| Formula | Functional | Remark | Hole barrier from the first layer into the second [eV] |
|---|---|---|---|
| Ga0.375Al0.625N/InAs heterostructure, pseudomorphic on Al0.125Ga0.875N(0001) | ML-HSE06 with spin–orbit coupling | this method failed a lab check | -1.60 |
| Ge/Ge0.96875Si0.03125 heterostructure, pseudomorphic on In0.9375Ga0.0625P(110) | ML-HSE06 with spin–orbit coupling | this method failed a lab check | 0.02 |
| InP0.1875As0.8125/Ga0.3125Al0.6875Sb heterostructure, pseudomorphic on InP(001) | ML-HSE06 with spin–orbit coupling | this method failed a lab check | -0.55 |
| GaSb/GaSb0.5As0.5 heterostructure, pseudomorphic on AlAs0.3125Sb0.6875(001) | ML-HSE06 with spin–orbit coupling | this method failed a lab check | 0.26 |
| Cd0.25Mg0.75S0.1875Se0.8125/GaSb0.9375As0.0625 heterostructure, pseudomorphic on GaSb(001) | ML-HSE06 with spin–orbit coupling | this method failed a lab check | -2.05 |
| Al0.75Ga0.25As/In0.125Al0.875As0.125Sb0.875 heterostructure, pseudomorphic on Al0.5Ga0.5Sb(001) | ML-HSE06 with spin–orbit coupling | this method failed a lab check | -0.22 |
| Al0.625In0.375P/Ge0.125Si0.875 heterostructure, pseudomorphic on Si0.75Ge0.25(001) | ML-HSE06 with spin–orbit coupling | this method failed a lab check | -0.47 |
| InP0.3125As0.6875/Ga0.1875In0.8125As heterostructure, pseudomorphic on InP(110) | ML-HSE06 with spin–orbit coupling | this method failed a lab check | -0.10 |